Estimates, from a fitted model

ML-estimated compression modulus [GPa]
TaAsRu | 199
AlNb$_{6}$ | 175
SrClF$_{0.95}$I$_{0.05}$ | 54
KSF$_{5}$ | 10.7
Ce$_{3}$Hg$_{7}$Ru | 69
Be$_{2}$H$_{2}$SeO$_{5}$ | 36.0
EuPt3B0.3008Ge0.0192 | 162
I3OP | 10.1
Nb$_{2}$NiGe$_{3}$ | 168
Be$_{22}$Yb | 119
Co$_{3}$Bi$_{2}$S$_{3}$Br$_{9}$ | 18.5
Ta$_{2}$AsC | 258
IrHoAl | 130
molybdenum monoxide [P$\bar{6}$m2] | 234
Na$_{0.88}$Nb$_{3}$O$_{0.5}$B$_{3.5}$ | 209
YbAgTe$_{2}$ | 48.1
BrGd7O22Ti6 | 177
ZnB2O4 | 195
RbRe$_{0.7}$Tc$_{0.3}$O$_{4}$ | 21.0
KI0.2Br0.8 | 14.5
Pd$_{2}$Ti$_{3}$N | 205
Nb$_{3}$Si$_{3}$Pt$_{3}$Au | 219
CuN [Immm] | 85
Mg$_{0.1}$Fe$_{0.9}$S$_{0.92}$ | 76
sodium permanganate | 24.3
Na2Mg3Cl8 | 25.7
EuRu$_{4}$Se$_{12}$ | 85
Li$_{2}$S$_{0.75}$O$_{0.25}$ | 46.5
Y$_{3}$GaTe$_{6}$ | 43.8
Rh2SO6 | 119
Ni$_{5}$O$_{3}$ | 181
CaFeNiP$_{2}$ | 81